{"compound": "tetragonal Pb2Ti2As2OF2 (103) surface", "space_group": "I4/mmm", "method": "ML-r²SCAN", "γ_surf [J/m2]": 0.5}
{"compound": "tetragonal Pa2ZnSi2 (100) surface", "space_group": "P4/mbm", "method": "ML-r²SCAN", "E_vac − EF [eV]": 3.9}